Surrogate-model predictions

Within ML-estimated r2SCAN+rVV10, TaN(11-20) (P-6m2)/cubic ScPt3(111) is found to have a work of separation W_sep of 4.5 J/m². P6/mmm ScB2(10-11) on F-43m NbFeSb(100) was studied in ML-estimated r2SCAN+rVV10 (remark: this method failed a lab check: work of separation), where its work of separation W_sep equals 2.7 J/m². Within ML-estimated r2SCAN+rVV10, cubic Nb3Pt(111)/enargite-type Cu3PSe4(010) (remark: this method failed a lab check: work of separation) is found to have a work of separation W_sep of 3.7 J/m². Within ML-estimated r2SCAN+rVV10, tetragonal WSi2(001)/tetragonal FePt(101) is found to have a work of separation W_sep of 3.8 J/m². L12 CuAu3(111)/cubic ScPd3(100) was studied in ML-estimated r2SCAN+rVV10, where its work of separation W_sep equals 3.1 J/m². cubic RuGe(110)/sulvanite-type Cu3TaTe4(110) was studied in ML-estimated r2SCAN+rVV10, where its work of separation W_sep equals 1.2 J/m². Within ML-estimated r2SCAN+rVV10, tetragonal zirconia-type HfO2(101) covered by Mg(0001) (remark: this method failed a lab check: a work of adhesion's change between two substrates) is found to have a work of separation W_sep of 0.6 J/m². Within ML-estimated r2SCAN+rVV10, Pnma TiSi(001) on P63/mmc Cd(10-11) is found to have a work of separation W_sep of 1.8 J/m². B2 HoRh(110)/α-Ta(100) was studied in ML-estimated r2SCAN+rVV10, where its work of separation W_sep equals 3.7 J/m². I41md NbAs(001) on I4/mmm TiGa3(101) was studied in ML-estimated r2SCAN+rVV10, where its work of separation W_sep equals 4 J/m². Within ML-estimated r2SCAN+rVV10, TiC(001) covered by Al(001) (remark: this method has passed no lab check, and failed one on pairs that react) is found to have a work of separation W_sep of 2 J/m². cubic LaPd3(111)/L21 Co2FeAl(111) was studied in ML-estimated r2SCAN+rVV10, where its work of separation W_sep equals 3 J/m². Within ML-estimated r2SCAN+rVV10, R-3c Zr3O(10-11) on P6/mmm YB2(10-11) is found to have a work of separation W_sep of 2.8 J/m². cubic CoAl(100)/cubic LuPd(111) was studied in ML-estimated r2SCAN+rVV10, where its work of separation W_sep equals 4 J/m². Fd-3m LaRh2(111) on Pm-3m VTc(110) was studied in ML-estimated r2SCAN+rVV10, where its work of separation W_sep equals 3.1 J/m². rhombohedral B13C2(0001)/tetragonal Ga2AsP(100) [zincblende (110)] was studied in ML-estimated r2SCAN+rVV10 (remark: this method failed a lab check: work of separation), where its work of separation W_sep equals 2.2 J/m².